Estimated by a model fitted to DFT

- Ba(110) on RuO2(101) (rutile structure): surrogate r2SCAN+rVV10 (remark: this method has passed no lab check, and failed one on pairs that react) separation work 2.75 J m⁻²
- hexagonal Nb3Te4(10-10) deposited on tetragonal Pd4S(110): surrogate r2SCAN+rVV10 ideal work of separation (W_sep) 2.07 J m⁻²